These calculated values have been blurred a little, so none is exact.

For the Eb (positive means attraction) for neutral pair from neutral constituents for an Al–F defect pair (Al_Ge–F_O) in tetragonal GeO₂, the approximate HSE06 value is about 4.2 eV.
The predicted Eb (positive means attraction) for neutral pair from neutral constituents for O on N's site next to interstitial N in wurtzite GaN (P63mc), using approximate HSE06, is about 1.80 eV.
The Eb (positive means attraction) for neutral pair from neutral constituents that approximate HSE06 assigns to an O–vacancy defect pair (O_C–V_C) in C (Fd3̄m) is about 5.38 eV.
At the approximate HSE06 level, the Eb (positive means attraction) for neutral pair from neutral constituents for a S–Si defect pair (S_O–Si_Zn) in ZnO is -0.33 eV.
The approximate HSE06 result for the Eb (positive means attraction) for neutral pair from neutral constituents of a N–N defect pair (N_As–N_As) in GaAs is about -0.07 eV.
For a system consisting of Li on Zn's site next to S on O's site in wurtzite ZnO (P63mc) (remark: a level of Li_Zn(0) may be missing; Li_Zn probably holds its hole too weakly here), the approximate HSE06 Eb (positive means attraction) for neutral pair from neutral constituents is about 0.85 eV.
The approximate HSE06 functional places the Eb (positive means attraction) for neutral pair from neutral constituents for a P–vacancy defect pair (P_Si–V_Hf) in hafnon (HfSiO₄) (remark: P_Si–v_Hf can rearrange into a lower defect) at 5.49 eV.
Note that the approximate HSE06 Eb (positive means attraction) for neutral pair from neutral constituents for Mg on Al's site next to N on O's site in theta-Al2O3 (C2/m) is 1.65 eV.
Approximate HSE06 | a B–P defect pair (B_C–P_C) in diamond (C) | Eb (positive means attraction) for neutral pair from neutral constituents | 5.7 eV
For a Mg–Ti defect pair (Mg_Hf–Ti_Hf) in HfZrO₄ (Pc, ordered arrangement of the alloy atoms) (remark: the host may rearrange around Mg_Hf(0)), the Eb (positive means attraction) for neutral pair from neutral constituents at the approximate HSE06 level of theory is 0.42 eV.
